formula & symmetry & functional & B_0 [GPa] \\
\hline
Ni(C4F6O8)(O3)2 & P-1 & ML-r²SCAN & 11.9 \\
orthorhombic HfSiOTe3 & Cmmm, orthorhombic & ML-r2SCAN+rVV10 & 35.3 \\